crystalline NbTaC2 on amorphous Al2O3 with 4.5 O/nm² between them | ML-DFT (r2SCAN) (remark: a learned potential made the glass; this method failed a lab check) | Φm,eff 4.09 eV
Co3Nb/ZrO2 gate stack | ML-DFT (r2SCAN) (remark: a learned potential made the glass; this method failed a lab check) | Φm,eff 4.20 eV
crystalline TaWN2/Al2O3 gate stack | ML-DFT (r2SCAN) (remark: a learned potential made the glass; this method failed a lab check) | Φm,eff 4.83 eV
NbSr/ZrO2 gate stack | ML-DFT (r2SCAN) (remark: a learned potential made the glass; this method failed a lab check) | Φm,eff 3.54 eV
crystalline HfRuC2/HfO2 gate stack | ML-DFT (r2SCAN) (remark: a learned potential made the glass; this method failed a lab check) | Φm,eff 4.35 eV
Pt3W/Al2O3 gate stack, interfacial oxygen 2 nm⁻² | ML-DFT (r2SCAN) (remark: a learned potential made the glass; this method failed a lab check) | Φm,eff 5.19 eV
crystalline RhW/ZrO2 gate stack, interfacial oxygen 7 nm⁻² | ML-DFT (r2SCAN) (remark: a learned potential made the glass; this method failed a lab check) | Φm,eff 5.05 eV
crystalline MoZrN2/HfSiO4 gate stack | ML-DFT (r2SCAN) (remark: a learned potential made the glass; this method failed a lab check) | Φm,eff 3.83 eV